Machine-learning estimates, not calculations

monoclinic HfO2 [P21/c], niobium on the hafnium site beside arsenic substituting for hafnium by ML-HSE06 → binding energy associated with As_Hf(-1) + Nb_Hf(+1) → As_Hf–Nb_Hf(0) 0.42 eV
wurtzite AlN, 1NN complex of Sb at a site normally held by Al with Y occupying one Al site by ML-estimated HSE06 → fixed-charge binding energy (q = -1) 0.42 eV
β-Ga2O3 [C2/m], complex of magnesium replacing a gallium atom and a sodium atom at an interstitial site by ML-HSE06 → neutral binding energy 4.01 eV
3C-SiC [F-43m], Be on Si's site next to interstitial H by ML-predicted HSE06 → binding energy (positive if they attract) (Be_Si(-1) + H_i(+1) → Be_Si–H_i(0)) 2.07 eV
α-quartz SiO2 [P3221], B on Si's site next to interstitial Be by ML-predicted HSE06 → binding energy, neutral complex from neutral partners 4.23 eV